Values estimated by a neural network for materials that may not exist:

Na3Ce2AcTe6 (C2/m), Hf on Ac's site
functional: ML-r2SCAN+rVV10 with HSE06 band edges
remark: further charges may be stable
transition level above valence band (+1/0): 1.69 eV

NaTaO3/KSbO3 on K0.5Ag0.5SbO3(001)
functional: an ML model of a dielectric-dependent hybrid + spin-orbit coupling
remark: this method failed a lab check
electron barrier from the first layer into the second: -2.93 eV

AgBeGaTe3 (P2_12_12_1)
functional: ML-HSE06 with spin-orbit coupling where it matters, averaged at 300 K, over all directions
mean hole mass in HSE06: 0.45 mₑ

VB contact on CdSe(000-1)
functional: ML-DFT (r2SCAN)
interface energy: 1.86 J/m²

AgIn2PS2 (I-4m2), point defect Ni_Ag
functional: ML-hybrid DFT (HSE06)
remark: further charges may be stable
transition level above valence band (+1/0): 0.72 eV

Y5Ge6 (Cmmm)
functional: ML-r2SCAN+rVV10
formation energy: -0.89 eV/atom

GeS(100) on a ScF3(110) substrate
functional: ML-r2SCAN+rVV10 with HSE06 band edges
valence offset (film less substrate): 6.42 eV

monolayer MoTe2 in contact with NiSi2(111)
functional: ML-r2SCAN+rVV10 with HSE06 band edges
remark: this method failed a lab check
electron barrier: 0.61 eV